Calculated results with some random noise added

When a Zn–Li defect pair (Zn(Ga)–Li(Ga)) in beta-Ga2O3 is calculated with approximate HSE06, the E_b for Li(Ga)′′ + Zn(Ga)′ -> (Li(Ga)-Zn(Ga))′′′ (isolated defects minus complex) is -0.8 eV.
We ran approximate HSE06 on C on P's site next to a vacancy of P in zinc-blende InP (F-43m) (remark: at or just beyond a band edge in HSE06) and found that its (0/−2) CTL above the VBM is 1.29 eV.
When a N–Al defect pair (N(O)–Al(Si)) in zircon-type ZrSiO4 is calculated with approximate HSE06, the E_b for Al(Si)′ + N(O)′ -> (Al(Si)-N(O))′′ (isolated defects minus complex) is -1.59 eV.
We ran approximate HSE06 on a S–S defect pair (S(O)–S(O)) in monoclinic HfO2 (remark: a level of S_O–S_O may be missing) and found that its E_b for S(O)^{×} + S(O)^{••} -> (S(O)-S(O))^{••} (isolated defects minus complex) is 1.17 eV.